## BaTiTe3 (P63/mmc)
ML-r2SCAN+rVV10, from the Fermi surface results
mean plasma frequency: 1.8 eV

## Pt2Ni12ScSr (P4/m, #83)
ML-r2SCAN results
plasma frequency: 3.4 eV

## Pd4In4Np3Er (Cm, #8)
ML-r2SCAN results
plasma frequency: 2.0 eV

## Sr8ZnAg3Pt4 (P4/mmm)
ML-r2SCAN+rVV10 results
plasma frequency: 3.8 eV

## Sn2CoGe (Cmce, #64)
ML-r2SCAN results
plasma frequency: 3.4 eV

## ordered LaAs0.8P0.2 (Immm, #71)
ML-r2SCAN+rVV10 results
plasma frequency: 0.6 eV

## Au5Ti3Sr (Pmma, #51)
ML-r2SCAN results
plasma frequency: 2.4 eV

## Rh8ScLuB8 (P3m1, #156)
ML-r2SCAN results
plasma frequency: 2.6 eV

## Ag2Ni2ZnAl4Ta6Y3 (Pm, #6)
ML-r2SCAN results
plasma frequency: 2.3 eV

## Cu4NiSi5 (P4/mmm, #123)
ML-r2SCAN results
plasma frequency: 6.5 eV

## SrTi2Zn3 (P4332)
ML-r2SCAN results
plasma frequency: 1.8 eV

## Ca2Ce4Mg3Au3N3 (Pmmm)
ML-r2SCAN results
plasma energy in r2SCAN: 2.3 eV

## TiAl5Cu5Sn (Amm2)
ML-r2SCAN results
plasma frequency: 3.6 eV

## Zn4Ga2Pt (P4mm, #99)
ML-r2SCAN results
plasma frequency: 6.4 eV

## Pd4SrSb12 (Im-3, #204)
ML-r2SCAN results
plasma frequency: 3.5 eV

## Zr4RhSi4 (C2/m)
ML-r2SCAN results
plasma frequency: 2.9 eV

## Ti6As2S (P-62m, #189)
ML-r2SCAN results
plasma frequency: 2.3 eV

## Ga3Zn3Sc2 (Pmmm, #47)
ML-r2SCAN results
plasma frequency: 5.7 eV

## Mo2CeSi2 (I4/mmm, #139)
ML-r2SCAN+rVV10, from the Fermi surface results
mean plasma frequency: 3.2 eV

## ReTlCl6 (R-3, #148)
ML-r2SCAN+rVV10 results
plasma frequency: 1.1 eV

## Ti4Cd3As4 (Immm, #71)
ML-r2SCAN results
plasma frequency: 2.3 eV

## LaCa2Zn2 (Cmmm)
ML-r2SCAN results
plasma energy in r2SCAN: 3.5 eV

## Al3CoSc3Si2 (P-62m, #189)
ML-r2SCAN results
plasma frequency: 2.8 eV

## Tm5La (Cm, #8)
ML-r2SCAN results
plasma frequency: 2.3 eV